Neural-network predictions (not first-principles results)

We ran ML-r2SCAN on the Ca-La-Mg compound CaLa<sub>6</sub>Mg (space group C2/m) and found that its reflectance (633 nm) is 69.5 %.
We ran ML-r²SCAN+rVV10 on Ni2AsSe2 (space group P63/mmc) and found that its reflectance (633 nm) is 55.4 %.
We ran ML-r2SCAN on the aluminum rhodium silicide AlRh<sub>5</sub>Si<sub>2</sub> (space group Immm) and found that its reflectance (633 nm) is 56.9 %.
We ran ML-r2SCAN on the zinc gold germanide ZnAu<sub>4</sub>Ge (space group C2/m) and found that its reflectance (633 nm) is 73.5 %.
We ran ML-r2SCAN on the manganese zinc ruthenium sulfide Mn<sub>7</sub>Zn<sub>21</sub>RuS<sub>3</sub> (space group P3m1) and found that its reflectance (633 nm) is 56.2 %.
When Sn8Se (space group I4/mmm) is calculated with ML-r2SCAN, the reflectance (633 nm) is 77.9 %.
We ran ML-r2SCAN on the W-In-Al compound WIn<sub>3</sub>Al<sub>2</sub> (space group P-43m) and found that its reflectance (633 nm) is 50.9 %.
When the titanium molybdenum carbide Ti<sub>5</sub>MoC<sub>6</sub> (space group C2/m) is calculated with ML-r2SCAN, the reflectance (633 nm) is 43.5 %.
We ran ML-r2SCAN on the Ca-Rh-Al compound Ca<sub>2</sub>RhAl<sub>7</sub> (space group P-4m2) and found that its reflectance (633 nm) is 58.7 %.
When the rhenium aluminum silicide Re<sub>2</sub>AlSi<sub>3</sub> (space group P4mm) is calculated with ML-r2SCAN, the reflectance (633 nm) is 35.3 %.
When TaNbRhNi (space group I-4m2) is calculated with ML-r2SCAN, the reflectance (633 nm) is 62.1 %.
We ran ML-r2SCAN on Ga2AgIr8Rh (space group P42/mmc) and found that its reflectance (633 nm) is 69.5 %.
We ran ML-r2SCAN on the Sr-Ag-Ir compound SrAg<sub>3</sub>Ir (space group I4mm) and found that its reflectance (633 nm) is 54.1 %.
We ran ML-r2SCAN on the Sc-Zr-Ru compound Sc<sub>2</sub>ZrRu<sub>2</sub> (space group Cmmm) and found that its reflectance (633 nm) is 53.0 %.
When Ni<sub>3</sub>SiB (space group C2/m) is calculated with ML-r2SCAN, the reflectance (633 nm) is 52.6 %.
When the calcium nickel germanide Ca<sub>2</sub>NiGe<sub>2</sub> (space group I4mm) is calculated with ML-r2SCAN, the reflectance (633 nm) is 46.1 %.
We ran ML-r2SCAN on the Li-Rh-Ga compound Li<sub>3</sub>Rh<sub>2</sub>Ga<sub>4</sub> (space group P-3m1) and found that its reflectance (633 nm) is 59.9 %.
We ran ML-r2SCAN on the Ru-Pt-Al compound Ru<sub>3</sub>PtAl<sub>2</sub> (space group Cmmm) and found that its reflectance (633 nm) is 60.0 %.
We ran ML-r2SCAN on the manganese sulfide Mn<sub>3</sub>S<sub>4</sub> (space group Immm) and found that its reflectance (633 nm) is 30.7 %.
When the gallium iridium silicide Ga<sub>4</sub>IrSi<sub>8</sub> (space group Pmm2) is calculated with ML-r2SCAN, the reflectance (633 nm) is 49.8 %.
When Y<sub>2</sub>Co<sub>3</sub>SiNiGe<sub>3</sub>Rh (space group Fmmm) is calculated with ML-r2SCAN, the reflectance (633 nm) is 48.9 %.
When Au<sub>2</sub>PtPd<sub>2</sub>AgMg<sub>2</sub> (space group P4/mbm) is calculated with ML-r2SCAN, the reflectance (633 nm) is 62.7 %.
When Ca3Ni2 (space group Cmmm) is calculated with ML-r2SCAN, the reflectance (633 nm) is 53.0 %.
When the Y-Zr-Ag compound YZrAg<sub>6</sub> (space group Pmm2) is calculated with ML-r2SCAN, the reflectance (633 nm) is 54.9 %.